Estimated by a model fitted to DFT

Q: What does ML-predicted r2SCAN+rVV10 give for P4/mmm CoPt(001) on Pnma BiCuS2(001) (remark: this method failed a lab check: work of separation)?
A: The work of separation per unit area is 2.56 J m-2.